Estimates from a network trained on simulations

ML-RPBE gives the (3-1-21) surface of Ti6Tc6Sn2Mo3Au in R3 a *OH adsorption energy ΔE from RPBE of -1.51 eV.
ML-r²SCAN+U and HSE06 gives CoTi<sub>2</sub>O<sub>10</sub>V<sub>2</sub> in #14 a high-frequency dielectric constant of 5.10.
ML-r²SCAN with HSE06's shift gives amorphous La69Sc31 oxide (remark: a learned potential made the glass; this method failed a lab check) an estimated optical gap E<sub>opt</sub> from Tauc extrapolation of 5.06 eV.
ML-r²SCAN predicts that Sr3MgCdSnSe3O13 in P4/m has an effective mass of a hole (m*<sub>h</sub>) of 3.5 m₀.